Every entry in this file is a machine-learned estimate of what the listed functional would return, not a calculated or measured result. Some random noise has been added.

The estimated HSE E_bind (energy cost of separating the pair) for neutral defects for Pd on Mg's site next to interstitial C in MgO (Fm-3m) is 5.48 eV.
The binding energy (isolated defects minus complex) for neutral pair from neutral constituents obtained with estimated HSE for the F-Ag pair (F(O)–Agᵢ) in antiferrodistortive strontium titanium oxide is about 0.3 eV.
In the estimated HSE description of the nearest-neighbour configuration of one Al atom adsorbed on the sheet and a single Si atom replacing S in single-layer WS2 (remark: all defects neutral), the defect-defect binding energy is about 2.47 eV.
The pairing energy (isolated neutral defects minus neutral pair, positive if bound) obtained with estimated HSE for substitutional Sn on the W site with an extra Fe atom on the monolayer as its nearest neighbour in single-layer WSe2 is 2.7 eV.
Entry for B on Ti's site next to Si on O's site in rutile TiO2 (P42/mnm): estimated HSE pairing energy (neutral defects, energy cost of separating the pair) = 2.1 eV.
The predicted Eb (neutral defects, energy cost of separating the pair) for the strontium–vacancy complex (Sr_B–V_B) in zinc blende BAs, using estimated HSE, is 3.49 eV.
The table lists the estimated HSE binding energy of the complex (isolated defects minus complex) for neutral defects for La on Be's site next to interstitial Na in wurtzite BeO (P63mc) as about 0.8 eV.
We consider the complex formed by Mn on the Mo site and Mn on the Mo site in 2H-MoS₂ (P6₃/mmc), for which the estimated HSE binding energy (positive if they attract) (between neutral defects) is about 0.9 eV.
For a copper interstitial defect adjacent to a tungsten interstitial defect (Cu_i–W_i) in beta-Ga2O3 (C2/m), the estimated HSE binding energy (positive if they attract) (between neutral defects) is about -0.11 eV.
The table lists the estimated HSE binding energy (positive if they attract) (between neutral defects) for interstitial Cl next to interstitial Pt in hexagonal La2O3 (P-3m1) as 3.35 eV.
